Surrogate-model predictions.

[ML-DFT (r2SCAN)] Al3Si7TcO20 in P3_121: electronic permittivity = 2.7
[ML-DFT (r2SCAN)] CrS in P42/mmc: electronic permittivity by r2SCAN = 7.9
[ML-DFT (r2SCAN)] KVMoO6 in Cm: electronic permittivity by r2SCAN = 4.1
[ML-HSEsol] Sr3VSi2O8 in P-3m1: electronic permittivity = 3.2
[ML-hybrid DFT (HSE06)] Pb2(C2O4)S2 in C2/m: electronic permittivity = 4.6
[ML-DFT (r2SCAN)] Ca2Np2Ag2S3O3 in P2_1/m: electronic permittivity = 7.0
[ML-DFT (r2SCAN)] Lu10Bi8O27 in P1: electronic permittivity by r2SCAN = 4.7
[ML-hybrid DFT (HSE06)] K3NbO(HF2)F5 in C2/c: electronic permittivity = 2.0
[ML-DFT (r2SCAN)] CdGaAlS4 in I-4: electronic permittivity by r2SCAN = 5.0
[ML-r2SCANh] ZnSbAsO4 in Pbam: electronic permittivity = 4.0
[ML-hybrid DFT (HSE06)] NaCuPuS3 in Cmcm: electronic permittivity = 6.8
[ML-DFT (r2SCAN)] Al2Ge5O13 in P2/m: electronic permittivity by r2SCAN = 3.6
[ML-DFT (r2SCAN)] LiSrH3 in Pm-3m: electronic permittivity = 4.1
[ML-r2SCANh] AlPbTaO6 in P4_2nm: electronic permittivity = 4.7
[ML-hybrid DFT (HSE06)] LiIn4Ru2H13 in P63/mmc: electronic permittivity = 5.8
[ML-hybrid DFT (HSE06)] Ca3AlN3 in P1: electronic permittivity = 4.9